# Predictions of a model fitted to DFT for known or invented materials (not simulated directly)

BiGaTiS5 (space group P-1); ML-HSE06; predicted band gap: 1.20 eV
PtO2(110)/ZnGa2Te4(001) junction, coincidence cell 3; ML-r²SCAN+rVV10 with HSE06 band edges; valence offset (film less substrate): -0.70 eV
CaPt2Zn4(0 0 1) slab (space group P4_2/mnm, #136); ML-RPBE; adsorption energy of H by RPBE: 0.00 eV
Be4Mg2S5Se (space group R-3, #148); ML-HSE06; predicted band gap: 3.97 eV
AlIn7P8 (space group F-43m, #216); ML-r²SCAN and r²SCAN+rVV10; static dielectric constant: 11.9
Na14O9Sr2 (space group P-3, #147), absolute temperature 300 K; ML-r2SCAN; isotopically pure lattice thermal conductivity: 2.99 W/(m K)
amorphous In0.45Si0.32Ge0.23O1.775; ML-r2SCAN (remark: a learned potential made the glass); static dielectric constant: 9.6
CsO8TmW2 (space group P-3m1, #164); ML-r²SCAN+rVV10; shear modulus: 16.8 GPa
MgTiO3 (space group R3c); ML-r²SCAN+rVV10, averaged at 300 K; mean hole mass: 3.02 mₑ
bcc columbium, W at infinite dilution; ML-r2SCAN; heat of solution from its element: -0.05 eV
GaNb3Y(1 0 0) slab (space group Cm, #8); ML-r2SCAN; surface energy: 1.67 J/m2
Ba0.5Ca0.5ZrO3/LaScO3 heterojunction grown on BaSnO3(001); an ML model of a dielectric-dependent hybrid + SOC (remark: this method failed a lab check); hole barrier from the first layer into the second: -0.49 eV